# Output of a DFT surrogate

ML-r2SCAN meta-GGA run on tetragonal Hf2PdSi2 [P4/mbm, #127] finished: interband ε2 (0.5 eV) = 37.0
ML-r2SCAN meta-GGA run on hexagonal Sc2Ni6Sn3 [P-62m, #189] finished: interband ε2 (0.5 eV) = 80
ML-r2SCAN meta-GGA run on Zr3TiIn2C2 [P3m1] finished: interband ε2 (0.5 eV) = 30.9
ML-r2SCAN meta-GGA run on orthorhombic Ca2Pd8P [Amm2, #38] finished: interband ε2 (0.5 eV) = 62
ML-r2SCAN meta-GGA run on NiCuP [F-43m] finished: interband ε2 (0.5 eV) = 16.5
ML-r2SCAN meta-GGA run on cubic Li3Mn2V10Ga6Co9Pd18 [Pn-3m, #224] finished: interband ε2 (0.5 eV) = 71
ML-r2SCAN meta-GGA run on orthorhombic PrAgIn2 [Cmcm, #63] finished: interband ε2 (0.5 eV) = 41.7
ML-r2SCAN meta-GGA run on orthorhombic La8InZn2 [Immm, #71] finished: interband ε2 (0.5 eV) = 98
ML-r2SCAN meta-GGA run on MnIn4CoRu2 [P4/mmm] finished: interband ε2 (0.5 eV) = 36.6
ML-r2SCAN meta-GGA run on orthorhombic TaNb8O [Fmmm, #69] finished: interband ε2 (0.5 eV) = 118
ML-r2SCAN meta-GGA run on cubic MgNiIrBe [F-43m, #216] finished: interband ε2 (0.5 eV) = 36.2
ML-r2SCAN meta-GGA run on LaY2Pt6Rh2Au4 [P3m1] finished: interband ε2 (0.5 eV) = 79